NaYS2(0001) contacted by TaSi2(0001), fit 2 by ML-r²SCAN+rVV10 with HSE06 band edges (remark: this method failed a lab check) → electron barrier 1.7 eV
Fm-3m LaS(100) on Pca21 ZrO2(100) by ML-r²SCAN+rVV10 with HSE06 band edges (remark: this method failed a lab check) → electron barrier 0.8 eV
YAlO3(110) contacted by WC(10-10) by ML-r²SCAN+rVV10 with HSE06 band edges (remark: this method failed a lab check) → electron barrier 3.6 eV
BaSrTi2O6(110) [perovskite (100)] contacted by Sn(101) by ML-r²SCAN+rVV10 with HSE06 band edges (remark: this method failed a lab check) → electron barrier 0.2 eV